ML-r2SCAN+rVV10 with HSE06 band edges gives the CoSi2 (111)/ML SnSe junction (remark: this method failed a lab check) an n-type Schottky barrier of 1.02 eV.

ML-r2SCAN+rVV10 with HSE06 band edges gives the NbS2/ML BiOCl junction (remark: this method failed a lab check) an n-type Schottky barrier of 1.57 eV.

ML-r2SCAN+rVV10 with HSE06 band edges gives the Cu (110)/ML SnSe junction (remark: this method failed a lab check) an n-type Schottky barrier of 0.56 eV.

ML-r2SCAN+rVV10 with HSE06 band edges gives monolayer TiS3 on Pb(111) (remark: this method failed a lab check) an n-type Schottky barrier of 0.19 eV.